# Output of a DFT surrogate (not calculations)

We ran ML-r²SCAN on GaMnCuS₃ (space group No. 180) and found that its high-frequency dielectric constant ε∞ is 7.33. We ran ML-r²SCAN on Ba2NaTa3O10 (space group I-4m2) and found that its ion-clamped dielectric constant (r²SCAN) is 4.31. When CuLaO₂ (space group No. 166) is calculated with ML-HSE06, the high-frequency dielectric constant ε∞ is 4.05. We ran ML-r²SCAN on GaRhF₆ (space group No. 148) and found that its high-frequency dielectric constant ε∞ is 2.96. When V2SiO3 (space group Cc) is calculated with ML-HSE06, the high-frequency dielectric constant ε∞ is 8.6. When Sb8Se3S9 (space group P-1) is calculated with ML-r²SCAN, the ion-clamped dielectric constant (r²SCAN) is 11.8. When MgY₂Te₄ (space group No. 62) is calculated with ML-r²SCAN, the high-frequency dielectric constant ε∞ is 6.83. We ran ML-HSE06 on C10H24CdCl2As4S2 (space group P-1) and found that its high-frequency dielectric constant ε∞ is 3.18.